Surrogate-model predictions

According to ML-predicted HSE06, vanadium at an interstitial site neighboring chromium at an interstitial site in alpha-aluminum(III) oxide (R-3c) (remark: shallow levels aren't counted) has an E(+/0) - E_VBM of 6.25 eV. According to ML-estimated r2SCAN, Zn(i) [0] in ZrSiO4 (I41/amd) (zircon-type) has an energy barrier for diffusion (excluding formation) of 0.33 eV. According to estimated HSE06, Ag substituting for Hf immediately neighbouring Ca at a site normally held by Hf in HfO2 (Pca21) has a binding energy (positive if they attract) (Ag_Hf(-3) + Ca_Hf(-2) → Ag_Hf–Ca_Hf(-5)) of -0.76 eV. According to estimated HSE06, mobile interstitial Mn in charge state +2 in Ge (Fd-3m) (diamond-cubic) has a rate-limiting migration barrier of 0.61 eV.